Predictions of a model fitted to DFT for materials that may not exist:

Crystal & Symmetry & Case & Functional & Result \\
\hline
Cu6SrAs & I213 & (110) surface & an ML model of the study of adsorption in HSE06+D4 (starting from r2SCAN's structures) & adsorption energy of H by HSE06+D4 -0.53 eV \\
SrCa$_{2}$Al$_{2}$Si$_{2}$(001) slab & Immm, #71 & - & ML-RPBE & adsorption energy of H by RPBE 0.09 eV \\
Pd$_{3}$Pt$_{4}$Au$_{2}$(11$\bar{2}$0) slab & P3m1, #156 & - & ML-BEEF-vdW, on RPBE's structures & adsorption energy of S by BEEF-vdW -1.66 eV \\
MoCrC$_{2}$(121) slab & Pmm2, #25 & - & ML-RPBE & adsorption energy of CO by RPBE -1.78 eV \\
Co$_{2}$AlSb(114) slab & P4/nmm, #129 & - & ML-RPBE & adsorption energy of C by RPBE 2.39 eV \\
CaLaSb$_{4}$(102) slab & Pmmm, #47 & - & an ML model of the study of adsorption in HSE06+D4 (starting from r2SCAN's structures) & adsorption energy of HCOO by HSE06+D4 -2.53 eV \\
ZrPt$_{3}$(111) slab & Pm$\bar{3}$m, #221 & - & ML-DFT (r2SCAN) & adsorption energy of F by r2SCAN -1.28 eV \\
Heusler TiCu$_{2}$Al(211) slab & - & - & ML-DFT (r2SCAN) & adsorption energy of C by r2SCAN 1.27 eV \\